ML-r2SCAN gives YAu3In4 [P4/mmm] a spectral reflectance R(λ) at 633 nm of 62.1 %. ML-r2SCAN predicts that Ba2CdPdTe6 [C2/m, #12] has a spectral reflectance R(λ) at 633 nm of 42.1 %. ML-r2SCAN predicts that CeAg2GaCa [P4/nmm, #129] has a spectral reflectance R(λ) at 633 nm of 64.7 %. ML-r2SCAN predicts that Ga15Ir18PdRhN3 [I-4, #82] has a spectral reflectance R(λ) at 633 nm of 53.3 %. ML-r2SCAN+rVV10 predicts that La6Sb2KS3 [C2/m, #12] has a spectral reflectance R(λ) at 633 nm of 24.0 %. ML-r2SCAN predicts that ordered Sr3Mg0.5Zn1.5Ga3 [Cmcm, #63] has a spectral reflectance R(λ) at 633 nm of 56.1 %. ML-r2SCAN predicts that La4IrAg2 [C2/m] has a spectral reflectance R(λ) at 633 nm of 57.8 %. ML-r2SCAN predicts that NbRhPb [C2/m, #12] has a spectral reflectance R(λ) at 633 nm of 55.3 %. ML-r2SCAN predicts that NiAl2Si2 [C2/m, #12] has a spectral reflectance R(λ) at 633 nm of 56.5 %. ML-r2SCAN predicts that Y4SnPSe2 [P2/m, #10] has a spectral reflectance R(λ) at 633 nm of 32.8 %. ML-r2SCAN gives Hf2ZrCuPt2In3 [Amm2, #38] a spectral reflectance R(λ) at 633 nm of 56.6 %. ML-r2SCAN gives UFe5Al7 [Imm2, #44] a spectral reflectance R(λ) at 633 nm of 55.6 %.